# Values estimated by a neural network for real and hypothetical materials (not calculations)

When intermetallic KCo2Ta9 in P6/mmm, No. 191 is calculated with ML-DFT-PBEsol, the shear modulus μ is 49 GPa.

When GeO3Y in P-1, No. 2 is calculated with ML-DFT-r2SCAN, the shear modulus μ is 46.5 GPa.

When Ga5O12Sb3 in Ia-3d, No. 230 is calculated with ML-r²SCAN+rVV10, the shear modulus μ is 64 GPa.

When Sr3Ru2O9 in P2 is calculated with ML-DFT-r2SCAN, the shear modulus μ is 30.6 GPa.

We ran ML-DFT-r2SCAN on intermetallic Ca4Au10In3 in Cmce, No. 64 and found that its shear modulus μ is 21.7 GPa.

When AlBO2Se in Pm, No. 6 is calculated with ML-DFT-r2SCAN, the shear modulus μ is 34.1 GPa.

When SrPr5Au3Se11 in R3m is calculated with ML-r²SCAN+rVV10, the shear modulus μ is 14.4 GPa.

We ran ML-DFT-r2SCAN on barium germanide (BaGe2) in P-3m1, No. 164 and found that its shear modulus μ is 32.1 GPa.

When barium tantalum oxide (Ba4Ta2O9) in P321, No. 150 is calculated with ML-DFT-r2SCAN, the shear modulus μ is 34.5 GPa.

We ran ML-DFT-r2SCAN on B6O12SZn4 in I-43m, No. 217 and found that its shear modulus μ is 94 GPa.

When magnesium rhodium oxide (Mg5Rh2O8) in P213, No. 198 is calculated with ML-r²SCAN+U, the shear modulus μ is 89 GPa.

When GeIr4La2Si5Ta in P-3m1, No. 164 is calculated with ML-DFT-r2SCAN, the shear modulus μ is 66 GPa.

We ran ML-r²SCAN+U on MnFeB4O8 in P2 and found that its shear modulus μ is 94 GPa.

We ran ML-DFT-r2SCAN on Cr5O12SbSr2 in P-3m1, No. 164 and found that its shear modulus μ is 58 GPa.

We ran ML-r²SCAN+rVV10 on gallium tantalum oxide (GaTaO3) in P-1, No. 2 and found that its shear modulus μ is 35.8 GPa.

When hafnium titanium germanide (HfTiGe) in I4/mmm, No. 139 is calculated with ML-DFT-r2SCAN, the shear modulus μ is 78 GPa.

We ran ML-DFT-r2SCAN on intermetallic BaHg3Ag2 in P6/mmm, No. 191 and found that its shear modulus μ is 13.2 GPa.

When La2RhAu2 in C2/m is calculated with ML-DFT-r2SCAN, the shear modulus μ is 17.7 GPa.

We ran ML-r²SCAN+rVV10 on I4K3Na3S3Sn2 in P-3m1, No. 164 and found that its shear modulus μ is 13.2 GPa.

We ran ML-DFT-r2SCAN on Na2SnS3 in C2/m and found that its shear modulus μ is 28.0 GPa.

We ran ML-DFT-HSE06 on As2GdMnO8 in I-4, No. 82 and found that its shear modulus μ is 50 GPa.

When KRbPuAu2Se4 in Cmcm is calculated with ML-r²SCAN+rVV10, the shear modulus μ is 14.4 GPa.

When B12Cs10Ni7O36 in C2/m, No. 12 is calculated with ML-DFT-r2SCAN, the shear modulus μ is 21.5 GPa.

When intermetallic BaCdBi2 in I4/mmm, No. 139 is calculated with ML-DFT-PBEsol, the shear modulus μ is 21.1 GPa.

When NaLaGa4Si4 in P-3m1 is calculated with ML-DFT-PBEsol, the shear modulus μ is 27.7 GPa.

When erbium iridium germanide (ErIrGe) in Pnma, No. 62 is calculated with ML-DFT-PBEsol, the shear modulus μ is 73 GPa.

We ran ML-DFT-r2SCAN on potassium palladium uranium sulfide (K2Pd3US6) in C2, No. 5 and found that its shear modulus μ is 12.8 GPa.

We ran ML-r²SCAN+rVV10 on CuPSe2 in C2/c, No. 15 and found that its shear modulus μ is 14.5 GPa.

When intermetallic Pd3Cr26 in R3m, No. 160 is calculated with ML-DFT-r2SCAN, the shear modulus μ is 88 GPa.

We ran ML-DFT-r2SCAN on Ge3In6LaMgS2Zr2 in P1, No. 1 and found that its shear modulus μ is 36.2 GPa.

When B2F20Se2Sn6Sr3 in P21/c, No. 14 is calculated with ML-r²SCAN+rVV10, the shear modulus μ is 12.1 GPa.

When Li7O6Sb in Fdd2, No. 43 is calculated with ML-DFT-r2SCAN, the shear modulus μ is 56 GPa.